Surrogate-model predictions for possibly hypothetical materials (not calculations).

| compound | functional | remark | work of separation [J/m²] |
|---|---|---|---|
| Au(001)/ScPO4(100) interface | ML-r2SCAN+rVV10 | this method failed a lab check | 0.55 |